Q: What does ML-HSE06+SOC give for CdSe/InSb on In0.6875Al0.3125Sb(110) (remark: this method failed a lab check)?
A: The conduction band step from CdSe to InSb is 0.50 eV.

Q: What does ML-HSE06+SOC give for the In<sub>0.0625</sub>Al<sub>0.9375</sub>As/In<sub>0.75</sub>Ga<sub>0.25</sub>As interface on GaAs(110) (remark: this method failed a lab check)?
A: The conduction band step from In<sub>0.0625</sub>Al<sub>0.9375</sub>As to In<sub>0.75</sub>Ga<sub>0.25</sub>As is -0.59 eV.

Q: What does ML-HSE06+SOC give for the GaAs<sub>0.125</sub>P<sub>0.875</sub>/AlAs interface on InP(001) (remark: this method failed a lab check)?
A: The conduction band step from GaAs<sub>0.125</sub>P<sub>0.875</sub> to AlAs is 0.22 eV.

Task: estimate the ML-HSE06+SOC result for the InP/Al<sub>0.875</sub>Ga<sub>0.125</sub>As interface on AlAs(001) (remark: this method failed a lab check).
Answer: conduction band step from InP to Al<sub>0.875</sub>Ga<sub>0.125</sub>As 0.38 eV